Estimated by a model fitted to DFT

P42/mnm RuO2(110) on P4/mbm RbAlF4(100) / ML-r2SCAN+rVV10 (remark: this method failed a lab check: work of separation) / work of separation 0.76 J/m²